ML estimates for known or invented materials:

Q: What does ML-r2SCAN meta-GGA give for SnCaMg2Al2 (P-3m1, trigonal)?
A: The bulk modulus (K) is 47 GPa.

Task: estimate the ML-r2SCAN meta-GGA result for Ca8CoB6N12 (C2/m, monoclinic).
Answer: v_m 4.4 km/s

Task: estimate the ML-r2SCAN meta-GGA result for Zr12Ti4Cr3In10Ir (P4/mmm).
Answer: D_calc 7.5 g/cm^3

Q: What does ML-r²SCAN shifted to the HSE06 gap give for Mg2CdSb2 (Ibca, orthorhombic)?
A: The photon energy hν at the 10 per micron onset of direct absorption is 2.0 eV.